Surrogate-model predictions for possibly hypothetical materials (not calculations)

ML-r2SCAN+rVV10 with HSE06 band edges gives SnF4(001) [I4/mmm] covered by ErSb(100) [Fm-3m] (remark: this method failed a lab check; 4f levels left out) a φBn of 0.03 eV.